Machine-learning estimates, not calculations

{"compound": "cubic SrHg (110)/cubic YNiBi (110) junction", "method": "ML-predicted r2SCAN+rVV10", "remark": "this method failed a lab check: work of separation", "W_sep [J m-2]": 1.43}